Ba2WP2 (P6/mmm) by ML-r2SCAN → interband contribution to ε2 at 3 eV 8.8